Surrogate-model predictions

{"compound": "HfSiO4", "space_group": "I41/amd", "system": "La replacing a Hf atom next to Re substituting for Si", "method": "estimated HSE06", "remark": "shallow levels aren't counted", "E(-1/-2) − E_VBM [eV]": 5.81}
{"compound": "β-Ga2O3", "system": "Cr_i-F_i pair", "method": "ML-HSE06", "remark": "shallow levels aren't counted", "position of the 0/-1 level above the VBM [eV]": 4.16}
{"compound": "hexagonal La2O3", "system": "Y on the La sublattice directly beside Na at a site normally held by La", "method": "ML-estimated HSE06", "remark": "shallow levels aren't counted", "energy of the 0/-2 transition above the valence band top [eV]": 1.21}
{"compound": "sinoite (Si2N2O)", "system": "Sb replacing a Si atom paired with substitutional Sn on the Si sublattice", "method": "surrogate HSE06", "remark": "shallow levels aren't counted", "+1/-1 level relative to the VBM [eV]": 3.79}
{"compound": "HfZrO4", "space_group": "Pc", "system": "Sr-on-Hf substitution adjacent to Co at an interstitial site, an ordered alloy", "method": "ML-estimated HSE06", "remark": "shallow levels aren't counted", "ε(-2/-3) referenced to the valence band edge [eV]": 5.15}
{"compound": "alpha-quartz SiO2", "system": "substitutional Be on the Si site adjacent to Li on the Si sublattice", "method": "surrogate HSE06", "remark": "shallow levels aren't counted", "ε(-2/-3) above the valence band maximum [eV]": 4.74}
{"compound": "diamond cubic Si", "space_group": "Fd-3m", "system": "nearest-neighbour configuration of the Ru_Si substitutional defect and S substituting for Si", "method": "ML-estimated HSE06", "remark": "shallow levels aren't counted", "+1/0 thermodynamic level (from VBM) [eV]": 0.8}
{"compound": "4H-SiC", "space_group": "P63mc", "system": "O substituting for Si and substitutional Li on the Si site on neighbouring sites", "method": "estimated HSE06", "remark": "shallow levels aren't counted", "transition level above valence band (-1/-2) [eV]": 2.11}
{"compound": "rutile GeO2", "system": "Y on Ge's site next to Zn on Ge's site", "method": "ML-predicted HSE06", "remark": "shallow levels aren't counted", "ε(-2/-3) referenced to the valence band edge [eV]": 2.02}
{"compound": "2H-MoS2", "system": "Cu on Mo's site next to Mn on Mo's site", "method": "surrogate HSE06", "remark": "shallow levels aren't counted", "ε(-1/-2) above the valence band maximum [eV]": 0.9}
{"compound": "bixbyite In2O3", "space_group": "Ia-3", "system": "chlorine atom occupying an oxygen site next to a W_In substitution", "method": "ML-predicted HSE06", "remark": "shallow levels aren't counted", "+3/+2 thermodynamic level (from VBM) [eV]": 2.35}
{"compound": "alpha-Al2O3", "space_group": "R-3c", "system": "Mg at an Al site beside a Cd_Al substitution", "method": "ML-estimated HSE06", "remark": "shallow levels aren't counted", "E(+2/+1) − E_VBM [eV]": 0}
{"compound": "baddeleyite-type HfO2", "system": "As occupying one O site and one Co atom in an interstitial position on neighbouring sites", "method": "surrogate HSE06", "remark": "shallow levels aren't counted", "transition level above valence band (+1/0) [eV]": 3.16}
{"compound": "h-BN", "space_group": "P63/mmc", "system": "F_N-Li_i complex", "method": "surrogate HSE06", "remark": "shallow levels aren't counted", "position of the +2/+1 level above the VBM [eV]": 1.37}
{"compound": "wurtzite ZnO", "system": "Mg_Zn-Ta_Zn pair", "method": "ML-predicted HSE06", "remark": "shallow levels aren't counted", "ε(+2/+1) above the valence band maximum [eV]": 2.19}
{"compound": "monoclinic ZrO2", "space_group": "P21/c", "system": "Sr_Zr substitutional defect in the first coordination shell of Fe at an interstitial site", "method": "ML-predicted HSE06", "remark": "shallow levels aren't counted", "thermodynamic +1/0 level above the valence band [eV]": 2.13}
{"compound": "rock-salt MgO", "system": "Zr on Mg's site next to a vacancy of Mg", "method": "ML-HSE06", "remark": "shallow levels aren't counted", "+1/0 level relative to the VBM [eV]": 0.43}
{"compound": "cubic Y2O3", "system": "first-neighbour pair formed by As occupying one O site and the H_i defect", "method": "ML-HSE06", "remark": "shallow levels aren't counted", "position of the +4/+2 level above the VBM [eV]": 1.5}
{"compound": "wurtzite AlN", "system": "substitutional Mg on the Al site directly beside K on the Al sublattice", "method": "ML-HSE06", "remark": "shallow levels aren't counted", "transition level for +1/0 relative to the VBM [eV]": 0.78}
{"compound": "wurtzite GaN", "space_group": "P63mc", "system": "Sn at a site normally held by Ga next to an interstitial Cl atom", "method": "surrogate HSE06", "remark": "shallow levels aren't counted", "position of the +2/+1 level above the VBM [eV]": 1.81}
{"compound": "zircon-type ZrSiO4", "system": "single Cu interstitial paired with the C_O substitutional defect at nearest-neighbour distance", "method": "ML-predicted HSE06", "remark": "shallow levels aren't counted", "thermodynamic +5/+3 level above the valence band [eV]": 1.98}
{"compound": "cubic diamond (C)", "system": "complex of a Ni atom at an interstitial site and an extra, interstitial O atom", "method": "ML-predicted HSE06", "remark": "shallow levels aren't counted", "transition level above valence band (0/-1) [eV]": 3.93}
{"compound": "rhombohedral LaAlO3", "system": "nearest-neighbor pair of substitutional Y on the Al sublattice and Cd at an Al site", "method": "ML-HSE06", "remark": "shallow levels aren't counted", "transition level above valence band (+2/+1) [eV]": 0.2}
{"compound": "wurtzite BeO", "system": "Cu on Be's site next to In on Be's site", "method": "ML-HSE06", "remark": "shallow levels aren't counted", "transition level above valence band (+1/0) [eV]": 3.26}
{"compound": "InGaZnO4", "space_group": "P2/m", "system": "Hf on Zn's site next to P on O's site, an ordered alloy", "method": "surrogate HSE06", "remark": "shallow levels aren't counted", "ε(+7/+5) referenced to the valence band edge [eV]": 0.7}
{"compound": "zinc-blende GaAs", "space_group": "F-43m", "system": "interstitial Cr next to interstitial vanadium (V, which isn't a vacancy)", "method": "ML-hybrid DFT (HSE06)", "remark": "shallow levels aren't counted", "transition level above valence band (+1/0) [eV]": 1.14}
{"compound": "germanium", "system": "nearest-neighbour pair of an extra N atom between lattice sites and substitutional La on the Ge site", "method": "ML-predicted HSE06", "remark": "shallow levels aren't counted", "thermodynamic 0/-1 level above the valence band [eV]": 0.7}
{"compound": "zinc-blende InP", "system": "first-neighbour pair formed by a single Mo atom replacing In and substitutional Ba on the In site", "method": "surrogate HSE06", "remark": "shallow levels aren't counted", "transition level above valence band (+2/+1) [eV]": 0.36}